Surrogate-model predictions

According to ML-predicted r2SCAN+rVV10, a Pm-3n W (100)/I-43d Cu15Si4 (100) stack has an interface separation energy of 4.39 J m-2.

According to ML-predicted r2SCAN+rVV10, a P-3m1 PtTe2 (0001)/Pm-3m ScAl3 (111) stack has an interface separation energy of 1.03 J m-2.

At the ML-predicted r2SCAN+rVV10 level, the Zr-terminated ZrB2 (0001) (aluminium diboride type)/Be (0001) interface (remark: this method has passed no lab check, and failed one on pairs that react) shows a work of interfacial separation per unit area of 3.95 J m-2.

According to ML-predicted r2SCAN+rVV10, I4/mmm TiAl3(001) on Ima2 Ca2Ga2O5(110) (remark: this method failed a lab check: work of separation) has an interface separation energy of 1.45 J m-2.

According to ML-predicted r2SCAN+rVV10, an Im-3m W (110)/P63/mmc Zr (10-10) stack has an interface separation energy of 4.9 J m-2.

At the ML-predicted r2SCAN+rVV10 level, I4/mmm In(101) on I-42d CuInSe2(103) (remark: this method failed a lab check: work of separation) shows an interface separation energy of 0.92 J m-2.

According to ML-predicted r2SCAN+rVV10, an Im-3m Nb (110)/P21/c MoO2 (010) stack has an interface separation energy of 3.36 J m-2.

According to ML-predicted r2SCAN+rVV10, P21/c Co2Al9(101) on P63/mmc GaS(0001) (remark: this method failed a lab check: work of separation) has an interface separation energy of 0.68 J m-2.

At the ML-predicted r2SCAN+rVV10 level, a Fm-3m LaH2 (110)/P6/mmm ZrB2 (10-11) stack shows an interface separation energy of 1.47 J m-2.

According to ML-predicted r2SCAN+rVV10, I-42d CuBS2(110) on Fm-3m NaH(100) has an interface separation energy of 0.34 J m-2.

According to ML-predicted r2SCAN+rVV10, F-43m InSb(111)A on P-3c1 Mg4Ta2O9(0001) has an interface separation energy of 0.59 J m-2.

According to ML-predicted r2SCAN+rVV10, a Pm-3m RbAu (100)/P-3m1 La2O2Se (01-11) stack has an interface separation energy of 0.56 J m-2.

According to ML-predicted r2SCAN+rVV10, P-6m2 TaN(10-11) on I4/mcm Co2B(101) has an interface separation energy of 4.44 J m-2.

At the ML-predicted r2SCAN+rVV10 level, a Pm-3m TmMg (100)/C2/m Y2Si2O7 (110) stack (remark: this method failed a lab check: work of separation) shows an interface separation energy of 1.58 J m-2.

According to ML-predicted r2SCAN+rVV10, a P42/mnm MgF2 (101)/P-31m BaSb2O6 (11-20) stack has an interface separation energy of 0.92 J m-2.

At the ML-predicted r2SCAN+rVV10 level, a P63/mmc Mg (0001)/Pm-3m YAg (100) stack shows an interface separation energy of 1.77 J m-2.

According to ML-predicted r2SCAN+rVV10, a Cmcm TaB (010)/P63/mmc Ti2InN (0001) stack has an interface separation energy of 5.67 J m-2.

At the ML-predicted r2SCAN+rVV10 level, the TaN-terminated Ta2N (11−21) (ε-Fe2N type)/Al3Sc (111) interface (remark: this method has passed no lab check, and failed one on pairs that react) shows a work of interfacial separation per unit area of 3.07 J m-2.

According to ML-predicted r2SCAN+rVV10, a Fd-3m SrPd2 (111)/P63/mmc Ta4AlC3 (0001) stack has an interface separation energy of 2.6 J m-2.

At the ML-predicted r2SCAN+rVV10 level, a Pnma SrNbO3 (101)/I41/amd Sn (110) stack shows an interface separation energy of 1.34 J m-2.

According to ML-predicted r2SCAN+rVV10, a Cc BiScO3 (010)/P21/c Ca3WO6 (10-1) stack has an interface separation energy of 1.97 J m-2.

According to ML-predicted r2SCAN+rVV10, an I4/mmm Pt2Si (112)/P4/nmm WO3 (001) stack (remark: this method failed a lab check: work of separation) has an interface separation energy of 0.71 J m-2.

According to ML-predicted r2SCAN+rVV10, a P-3m1 TiSe2 (0001)/Fm-3m Pb (111) stack has an interface separation energy of 0.67 J m-2.

According to ML-predicted r2SCAN+rVV10, F-43m GaP(110) on R-3m SnSb2Te4(0001) has an interface separation energy of 0.28 J m-2.